tetragonal Hf2 N6 Ni3 Th1 [P4mm] was studied in ML-HSE06, where its predicted VBM–CBM gap equals 0.10 eV. Within ML-r2SCAN+U, the (111) surface of BaCdCoF7 [P2/c] (from the bulk band edges) is found to have an ionization potential (IP) of 8.39 eV. Within ML-r2SCAN, CoAg2O4 [I41/a] is found to have an electronic contribution to the dielectric constant of 13.6. Within ML-r2SCAN, tetragonal O14 Se3 Si1 Ti2 [I4̄m2] is found to have an isotropic average of the lattice thermal conductivity tensor at 300 K without isotopic disorder (phonon Boltzmann equation, r2SCAN meta-GGA) of 2.55 W/mK.